Approximate values: calculated results with some random noise added.

Within approximate r2SCAN (VASP, on a learned potential's structure, cutoff ev: 450, mesh ang: 32, semicore: True), the segregation energy per defect for a Σ19(116) grain boundary in Mo with S for its roomy atom comes to -2.35 eV.
What does approximate r2SCAN give for the segregation energy per defect of a (21$\bar{3}$0) GB in ruthenium decorated with C in void 1, in a supercell 2 times the size of the base cell? about -1.27 eV.
The short answer is that the approximate r2SCAN (VASP, on a learned potential's structure, cutoff ev: 450, mesh ang: 32, semicore: True) segregation energy per defect for a (11$\bar{2}$4) Ru GB with S solute in interstitial void 2 is -1.7 eV.
[approximate r2SCAN (Ansatz, on a learned potential's structure, mesh ang: 32)] The segregation energy per defect for a (10$\bar{1}$1) Ru GB with C solute in interstitial void 2 is -0.69 eV.
Approximate r2SCAN (Ansatz, on a learned potential's structure, coarse mesh) segregation energy per defect for a Σ5(310) GB in Ir with interstitial Si at site 1: -1.19 eV.
In approximate LDA (VASP, on a learned potential's structure, mesh ang: 32), the segregation energy per defect associated with a Σ11(113) grain boundary in Ir with O in hole 3 is about -1.06 eV.
Applied to a Σ11(113) grain boundary in Rh with N in hole 1, approximate LDA (VASP, on a learned potential's structure) gives the segregation energy per defect as about -0.4 eV.
